Machine-learning estimates, not calculations

zinc-blende InP, nearest-neighbor pair of Na in place of one In atom and a N atom occupying a P site; surrogate HSE06; charge-neutral pair binding energy: 0.71 eV
wurtzite ZnO, substitutional Mg on the Zn site in the first coordination shell of the Mn interstitial; ML-HSE06; pair binding energy (Mg_Zn(0) + Mn_i(+2) → Mg_Zn–Mn_i(+2)): 0.06 eV
ZrO2 (P42/nmc), Sn interstitial, q = +4, tetragonal; ML-estimated r2SCAN; migration energy: 2.7 eV
crystalline InGaZnO4, with Ga and Zn ordered in rows, complex of Mg on the Ga sublattice and La at a site normally held by In at nearest-neighbour separation; ML-estimated HSE06 (remark: shallow levels aren't counted); (+1/0) level measured from the valence band maximum: 0.17 eV
HfO2 (Pca21), K_i interstitial beside Sr on the Hf site; surrogate HSE06; neutral complex dissociation energy: 4.93 eV
wurtzite AlN (P63mc), Li_Al-K_i complex; ML-predicted HSE06 (remark: shallow levels aren't counted); +1/0 ionization level above the VBM: 0.65 eV
HfZrO4 (Pc), W_Hf-C_i pair, an ordered alloy; ML-estimated HSE06 (remark: shallow levels aren't counted); thermodynamic -5/-6 level above the valence band: 5.46 eV
wurtzite GaN (P63mc), vacancy of N next to a vacancy of N; ML-estimated HSE06 (remark: shallow levels aren't counted); +1/0 ionization level above the VBM: 2.48 eV
bulk 2H-WS2, complex of substitutional beryllium on the tungsten sublattice and a carbon atom occupying a tungsten site; estimated HSE06 (remark: shallow levels aren't counted); depth of the -1/-2 level below the CBM: 0.93 eV
hexagonal La2O3, complex of fluorine in place of one oxygen atom and antimony substituting for lanthanum; ML-estimated HSE06; fixed-charge binding energy for F_O(+1) + Sb_La(-2) → F_O–Sb_La(-1): 0.59 eV
corundum (Al2O3), complex of tin on the aluminum site and a zirconium atom occupying an aluminum site; ML-HSE06; binding energy (positive if they attract) (Sn_Al(-1) + Zr_Al(0) → Sn_Al–Zr_Al(-1)): 1.14 eV
zinc-blende GaAs, 1NN complex of one Li atom in an interstitial position with substitutional S on the As site; ML-estimated HSE06; binding energy for E_F pinned at the valence band's top: -0.44 eV
anatase TiO2, complex of Fe in place of one Ti atom and Sr on the Ti site; estimated HSE06 (remark: shallow levels aren't counted); energy of the 0/-1 transition above the valence band top: 1.41 eV
alpha-quartz SiO2, Te_O-K_i complex; ML-HSE06 (remark: shallow levels aren't counted); E(+1/-1) − E_VBM: 6.06 eV
monoclinic Ga2O3, iron at a gallium site paired with selenium in place of one oxygen atom; surrogate HSE06; association energy for Fe_Ga(0) + Se_O(0) → Fe_Ga–Se_O(0): 0.05 eV
rutile GeO2, diffusing P interstitials in the +1 charge state; ML-r2SCAN; energy barrier for diffusion (excluding formation): 1.41 eV
In2O3 (Ia-3), diffusing H interstitials in charge state +1, bixbyite; ML-estimated r2SCAN; migration barrier: 0.98 eV
ZrSiO4, +2 state of Be in interstitial configuration, zircon-type; ML-predicted r2SCAN; migration barrier: 0.37 eV
diamond cubic Si (Fd-3m), extra, interstitial Co atom next to interstitial H; ML-HSE06; binding energy of the pair in charge state 0: 1.27 eV
β-SiC, vanadium interstitial next to the vanadium interstitial; ML-predicted hybrid DFT (HSE06) (remark: shallow levels aren't counted); charge-state transition level (1+/0) referenced to the VBM: 1.76 eV
rutile SnO2 (P42/mnm), Mg on Sn's site next to Ti on Sn's site; ML-estimated HSE06; binding energy evaluated at the conduction band's bottom: 0.27 eV
antiferrodistortive SrTiO3, Ta on the Sr sublattice as a nearest neighbour of Al at a site normally held by Sr; ML-estimated HSE06; equilibrium binding energy at mid-gap: 0.15 eV
beta-Si3N4 (P63/m), Ta substituting for Si adjacent to the O interstitial; ML-predicted HSE06 (remark: shallow levels aren't counted); +1/-1 level relative to the VBM: 1.64 eV
C (Fd-3m), nearest-neighbour pair of a single Si atom replacing C and an interstitial C atom; ML-predicted HSE06 (remark: shallow levels aren't counted); distance of the -1/-2 level below the conduction band: 0.71 eV
germanium, one O atom in an interstitial position as a nearest neighbour of a single Fe interstitial; surrogate HSE06; energy released by the reaction Fe_i(+1) + O_i(0) → Fe_i–O_i(+1): 0.41 eV
zinc-blende ZnS, nearest-neighbour pair of an interstitial O atom and the Co interstitial; ML-estimated HSE06; binding energy at E_F = the valence band's top: 0.26 eV
zircon-type HfSiO4, In_Si-Zn_Hf complex; surrogate HSE06; pair binding energy at total charge -3: -0.44 eV
bulk hexagonal BN, Ti at a site normally held by B directly beside the Be_i defect; ML-predicted HSE06 (remark: shallow levels aren't counted); E(0/-1) − E_VBM: 4.66 eV
zinc-blende SiGe (F-43m), Sn_Ge-Co_i pair, an ordered alloy; surrogate HSE06; pair binding energy (Sn_Ge(0) + Co_i(0) → Sn_Ge–Co_i(0)): 0.04 eV
zinc-blende BAs, C at a site normally held by As as a nearest neighbour of Al on the B sublattice; ML-predicted HSE06; binding energy (Fermi level at the conduction band's bottom): 0.59 eV
AlAs, Pd_i in the +2 charge state, zinc-blende; estimated HSE06; kinetic barrier to long-range diffusion: 0.87 eV
rhombohedral LaAlO3, Y interstitial with charge +1; estimated HSE06; migration enthalpy: 1.3 eV